Estimated by a model fitted to DFT

With surrogate HSE06, we obtain for S on O's site next to interstitial vanadium (V, which isn't a vacancy) in monoclinic HfO2 in P21/c a pair binding energy (S(O)^0 + vanadium(i)^2+ → (S(O)–vanadium(i))^2+, isolated defects minus complex) of 0.34 eV.